{"compound": "Fm-3m lithium bromide (100)/F-43m ScPdSb (110) heterojunction", "method": "ML-r²SCAN+rVV10 with HSE06 band edges", "E_v(LiBr) - E_v(ScPdSb) [eV]": -4.25}
{"compound": "orthorhombic Tm3HfCrSn2Ge3Pt3", "space_group": "Pnma, no. 62", "method": "ML-r²SCAN", "bulk elastic modulus [GPa]": 118}
{"compound": "amorphous Fe37Y27Zr24Pb12 oxide", "method": "ML-r²SCAN+rVV10", "remark": "a learned potential made the glass", "tensile modulus [GPa]": 96}
{"compound": "lead titanate/LaY0.5Al0.5O3 heterostructure, strained to GdAlO3 (001)", "method": "an ML model of a dielectric-dependent hybrid with spin–orbit coupling", "remark": "this method failed a lab check", "E_c(LaAl0.5Y0.5O3) - E_c(PbTiO3) [eV]": 3.18}